According to ML-HSE06+SOC, GaAs0.3125Sb0.6875/In0.125Ga0.875As0.875Sb0.125 on GaAs(110) (remark: this method failed a lab check) has a CBO (In$_{0.125}$Ga$_{0.875}$As$_{0.875}$Sb$_{0.125}$ − GaAs$_{0.3125}$Sb$_{0.6875}$) of -0.07 eV.

At the ML-HSE06+SOC level, Ge/SiGe (Ge fraction 0.15625) on a (001) Si substrate (remark: this method failed a lab check) shows a CBO (Si$_{0.84375}$Ge$_{0.15625}$ − Ge) of -0.35 eV.

According to ML-HSE06+SOC, In0.25Ga0.75Sb/In0.5625Al0.4375Sb on InP(001) (remark: this method failed a lab check) has a CBO (In$_{0.5625}$Al$_{0.4375}$Sb − In$_{0.25}$Ga$_{0.75}$Sb) of 0.08 eV.

At the ML-HSE06+SOC level, In0.75Ga0.25As0.75Sb0.25/AlSb on InAs(001) (remark: this method failed a lab check) shows a CBO (AlSb − In$_{0.75}$Ga$_{0.25}$As$_{0.75}$Sb$_{0.25}$) of 1.25 eV.